At the ML-r2SCAN+rVV10 level, hexagonal Cr₂AlC(0001) deposited on triclinic HfZrO₄(001) [baddeleyite (001)] shows a minimum interfacial distance of 1.96 angstrom. At the ML-r2SCAN+rVV10 level, fcc Pt(111) deposited on cubic SrPd₂(100) shows a minimum interfacial distance of 2.67 angstrom. According to ML-r2SCAN+rVV10, Pn-3m Cu2O(111) on Pnma GdAlO3(100), fit 2 has a minimum interfacial distance of 1.86 angstrom. At the ML-r2SCAN+rVV10 level, α-Al(100) deposited on rhombohedral GaF₃(11-20) shows a minimum interfacial distance of 1.80 angstrom. At the ML-r2SCAN+rVV10 level, tetragonal PbClF(001) deposited on rhombohedral Al₂O₃(0001) shows a minimum interfacial distance of 2.34 angstrom. At the ML-r2SCAN+rVV10 level, rhombohedral RbHoS₂(0001) deposited on tetragonal ZnSiAs₂(110) shows a minimum interfacial distance of 3.53 angstrom. According to ML-r2SCAN+rVV10, hexagonal Ta₂GaC(0001) deposited on fcc Cu(110), fit 4 has a minimum interfacial distance of 2.50 angstrom. At the ML-r2SCAN+rVV10 level, TaN(10-10) (P-62m) deposited on tetragonal Ta₂B(101) shows a minimum interfacial distance of 2.05 angstrom. According to ML-r2SCAN+rVV10, orthorhombic Nb₃B₄(001) deposited on tetragonal SrHBr(001) has a minimum interfacial distance of 2.76 angstrom. At the ML-r2SCAN+rVV10 level, cubic MgAg(100) deposited on hexagonal Zn(0001) shows a minimum interfacial distance of 2.63 angstrom. At the ML-r2SCAN+rVV10 level, oP₁₀-CrB₄(001) deposited on cubic BAs(110) shows a minimum interfacial distance of 1.80 angstrom. At the ML-r2SCAN+rVV10 level, TiSi₂(001) (Fddd) deposited on cubic Pd₃Sn(111) shows a minimum interfacial distance of 2.39 angstrom. At the ML-r2SCAN+rVV10 level, chalcopyrite AgGaTe₂(110) deposited on tetragonal La₂O₂Te(103) shows a minimum interfacial distance of 1.90 angstrom. According to ML-r2SCAN+rVV10, zinc-blende ZnTe(110) deposited on cubic BaSnO₃(110) has a minimum interfacial distance of 1.96 angstrom. At the ML-r2SCAN+rVV10 level, orthorhombic antiperovskite Sr₃SiO(100) deposited on tetragonal Sm₂O₂Te(103) shows a minimum interfacial distance of 2.41 angstrom. According to ML-r2SCAN+rVV10, fcc Au(100) deposited on hexagonal MnSb(10-10) has a minimum interfacial distance of 2.61 angstrom. According to ML-r2SCAN+rVV10, monoclinic Ta₂O₅(100) deposited on hexagonal BeO(11-20), fit 2 has a minimum interfacial distance of 1.66 angstrom. According to ML-r2SCAN+rVV10, AuCu3-type TmIn₃(100) deposited on cubic CdTe(100), fit 2 has a minimum interfacial distance of 2.93 angstrom. According to ML-r2SCAN+rVV10, cubic PbS(111) deposited on trigonal HfS₂(0001) has a minimum interfacial distance of 3.22 angstrom. At the ML-r2SCAN+rVV10 level, orthorhombic FeSe₂(101) deposited on cubic GaAs(100), fit 2 shows a minimum interfacial distance of 2.40 angstrom. According to ML-r2SCAN+rVV10, orthorhombic Mg₂SiO₄(100) deposited on C-type Lu₂O₃(110) has a minimum interfacial distance of 1.94 angstrom. At the ML-r2SCAN+rVV10 level, P4/mmm NbIr(101) on C2 Ni5Ge3(100) shows a minimum interfacial distance of 2.38 angstrom. According to ML-r2SCAN+rVV10, Pm-3m CsPbBr3(110) on P3221 SiO2(10-10) has a minimum interfacial distance of 2.19 angstrom. At the ML-r2SCAN+rVV10 level, trigonal CaI₂(0001) deposited on rhombohedral BiAlO₃(11-20) shows a minimum interfacial distance of 3.21 angstrom.